Learned estimates of DFT results for real and hypothetical materials

A v_Si center in Mg2SiO4 (Pnma) (at the defect's most favorable μ limit) was studied in ML-r2SCAN with HSE06 band edges (remark: further charges may be stable), where its defect formation energy E^f for a mid-gap Fermi level equals 5.60 eV. Within ML-r2SCAN with HSE06 band edges, a v_Sb center in CuSb3(PO4)6 (R3) (at the defect's most favorable μ limit) (remark: further charges may be stable) is found to have a defect formation energy E^f for a mid-gap Fermi level of 7.76 eV.